Approximate values from a learned model (not simulated directly):

## amorphous Ir57Si43 oxide
ML-r2SCAN with HSE06's shift results
remark: a learned potential made the glass; this method failed a lab check
estimated Tauc gap: 4.02 eV

## amorphous Ge29As19In9Se43
ML-r2SCAN with HSE06's shift results
remark: a learned potential made the glass; this method failed a lab check
estimated Tauc gap: 0.91 eV

## glassy As54Te46 (at.%)
ML-r2SCAN with HSE06's shift results
remark: a learned potential made the glass; this method failed a lab check
estimated Tauc gap: 0.68 eV

## glassy Mg0.44Si0.33Ca0.23O0.967N0.242
ML-r2SCAN with HSE06's shift results
remark: a learned potential made the glass; this method failed a lab check
estimated Tauc gap: 4.63 eV

## glassy (ZrO2)0.73(WO3)0.27
ML-r2SCAN with HSE06's shift results
remark: a learned potential made the glass; this method failed a lab check
estimated Tauc gap: 4.20 eV

## glassy Si0.54Al0.41Y0.05O1.18N0.393
ML-r2SCAN with HSE06's shift results
remark: a learned potential made the glass; this method failed a lab check
estimated Tauc gap: 5.42 eV

## glassy (WO3)0.55(GeO2)0.45
ML-r2SCAN with HSE06's shift results
remark: a learned potential made the glass; this method failed a lab check
estimated Tauc gap: 4.28 eV

## glassy (Al2O3)0.481(TiO2)0.496(Ta2O5)0.023
ML-r2SCAN with HSE06's shift results
remark: a learned potential made the glass; this method failed a lab check
estimated Tauc gap: 4.30 eV

## amorphous Hf64Fe19Al17 oxide
ML-r2SCAN with HSE06's shift results
remark: a learned potential made the glass; this method failed a lab check
estimated Tauc gap: 4.46 eV

## glassy Si0.82Ba0.18O0.91N0.607
ML-r2SCAN with HSE06's shift results
remark: a learned potential made the glass; this method failed a lab check
estimated Tauc gap: 5.00 eV

## amorphous Al56Co38Ta6 oxide
ML-r2SCAN with HSE06's shift results
remark: a learned potential made the glass; this method failed a lab check
estimated Tauc gap: 4.24 eV

## glassy Ge25As11Te11Se53 (at.%)
ML-r2SCAN with HSE06's shift results
remark: a learned potential made the glass; this method failed a lab check
estimated Tauc gap: 1.32 eV